Neural-network predictions for real and hypothetical materials.

We ran ML-r2SCAN on Sc5N4 (space group Cm) and found that its D(EF) is 0.225 per eV per atom.

We ran ML-r²SCAN+rVV10 on CuV2Se2S4 (space group C2/m) and found that its D(EF) is 0.400 per eV per atom.

When Zr3Ga7P4 (space group C2/m) is calculated with ML-r2SCAN, the D(EF) is 0.298 per eV per atom.

When In3Nb2O4 (space group P-3m1) is calculated with ML-r²SCAN+rVV10, the D(EF) is 0.223 per eV per atom.

We ran ML-r2SCAN on Nb2MnPt3 (space group P1) and found that its D(EF) is 0.568 per eV per atom.

When Ti3Zn2CuPt6Rh (space group P4/mmm) is calculated with ML-r2SCAN, the D(EF) is 0.430 per eV per atom.

We ran ML-r2SCAN on Y2MgZn2Ni2Sb (space group Cmm2) and found that its D(EF) is 0.503 per eV per atom.

We ran ML-r2SCAN on La11Ca (space group Pnma) and found that its D(EF) is 1.25 per eV per atom.

When Ce4Sm3Tm3Cu2Ru2 (space group P-1) is calculated with ML-PBEsol, the D(EF) is 1.34 per eV per atom.

When Sc2Nb2C3 (space group C2/m) is calculated with ML-r2SCAN, the D(EF) is 0.391 per eV per atom.

When Nb7MoN8 (space group Fm-3m) is calculated with ML-r²SCAN+rVV10, the D(EF) is 0.421 per eV per atom.

When RbZrTi4MnSi10As2 (space group Imm2) is calculated with ML-r2SCAN, the D(EF) is 0.279 per eV per atom.